{"formula": "Al12Ba8LiAsO24", "sg": "P-43m, cubic", "xc": "ML-r2SCAN", "bulk modulus [GPa]": 92}
{"formula": "amorphous Sb12Ge13Si8Te67", "xc": "an ML model of a learned potential", "density [g/cm³]": 5.31}
{"formula": "MoNbN2", "sg": "P-6m2, hexagonal", "case": "neutral nitrogen vacancy, N-rich", "xc": "ML-r2SCAN", "formation energy [eV]": 1.10}
{"formula": "Cr3Ag/a-SiO2", "xc": "ML-r2SCAN", "remark": "a learned potential made the glass", "unrelaxed work of separation [J/m²]": 0.47}
{"formula": "C3SiO8", "sg": "Immm, orthorhombic", "case": "carbon vacancy", "xc": "ML-r²SCAN with HSE06 band edges", "remark": "further charges may be stable", "transition level above valence band (+1/0) [eV]": 1.44}
{"formula": "YB6 (111) (calcium hexaboride structure)–Ti (0001) interface", "xc": "ML-r²SCAN+rVV10", "remark": "this method failed a lab check", "work of separation [J/m²]": 3.91}
{"formula": "Bi4Pt3AlSr2", "sg": "P-4m2, tetragonal", "xc": "ML-r²SCAN+rVV10", "predicted band gap [eV]": 0.00}
{"formula": "LaFeO3 (100) [Pnma] on a BaMg2As2 (10-11) [P-3m1] substrate", "xc": "ML-r²SCAN+rVV10 with HSE06 band edges", "valence offset (film less substrate) [eV]": -2.39}
{"formula": "amorphous Si24Al9.6B3.3O54.9N8.2", "xc": "ML-r²SCAN+rVV10", "remark": "a learned potential made the glass", "formation energy [eV/atom]": -2.68}
{"formula": "amorphous Si52Ge28P11B9 oxide", "xc": "ML-r²SCAN+rVV10", "remark": "a learned potential made the glass", "density [g/cm³]": 2.66}
{"formula": "junction between Ba0.5Sr0.5Hf0.25Sn0.75O3 and BaxSr1−xTiO3 (x = 0.5) on PbHf0.5Ti0.5O3(001)", "xc": "an ML model of a dielectric-dependent hybrid+SOC", "remark": "this method failed a lab check", "hole barrier from the first layer into the second [eV]": -0.95}
{"formula": "Pt2SrAs2", "sg": "I4/mmm, tetragonal", "xc": "ML-r2SCAN", "predicted band gap [eV]": 0.00}